Machine-learning estimates, not calculations

At the surrogate r²SCAN+rVV10 level, orthorhombic CaAg(001) on top of hexagonal Li$_{3}$As(0001) (remark: this method failed a lab check: work of separation) shows a work of interfacial separation of 0.9 J m-2.
According to surrogate r²SCAN+rVV10, Cmcm Hf3AlN(001) on I41/amd Sn(100) has a work of interfacial separation of 2.5 J m-2.
According to surrogate r²SCAN+rVV10, hexagonal Hf$_{5}$Ge$_{3}$(0001) on top of bcc Nb(100) has a work of interfacial separation of 3.8 J m-2.
At the surrogate r²SCAN+rVV10 level, I41md NbP(001) on Fm-3m Ca(111) shows a work of interfacial separation of 2.3 J m-2.
According to surrogate r²SCAN+rVV10, Im-3m Na(100) on Fm-3m La(100) has a work of interfacial separation of 0.7 J m-2.
At the surrogate r²SCAN+rVV10 level, cubic Mo$_{3}$Ga(100) on top of cubic Y$_{2}$Ti$_{2}$O$_{7}$(110) (remark: this method failed a lab check: work of separation) shows a work of interfacial separation of 1.7 J m-2.
At the surrogate r²SCAN+rVV10 level, orthorhombic Ir$_{3}$Si$_{4}$(100) on top of defect chalcopyrite ZnAl$_{2}$Se$_{4}$(100) (remark: this method failed a lab check: work of separation) shows a work of interfacial separation of 1.1 J m-2.
According to surrogate r²SCAN+rVV10, hexagonal Pt$_{2}$Ge(10$\bar{1}$0) on top of γ-Sr$_{2}$GeSe$_{4}$(010) (remark: this method failed a lab check: work of separation) has a work of interfacial separation of 1 J m-2.
At the surrogate r²SCAN+rVV10 level, rutile RuO$_{2}$(110) on top of tetragonal K$_{2}$PdCl$_{4}$(001) (remark: this method failed a lab check: work of separation) shows a work of interfacial separation of 0.3 J m-2.
At the surrogate r²SCAN+rVV10 level, hexagonal Pt$_{2}$Ge(10$\bar{1}$0) on top of hexagonal SrAg$_{5}$(0001) shows a work of interfacial separation of 2.6 J m-2.
According to surrogate r²SCAN+rVV10, Pm-3m SrMg(110) on Pm-3m YZn(100) has a work of interfacial separation of 1.9 J m-2.
According to surrogate r²SCAN+rVV10, tetragonal CuAu(110) on top of hexagonal AuSn(10$\bar{1}$0) has a work of interfacial separation of 1.8 J m-2.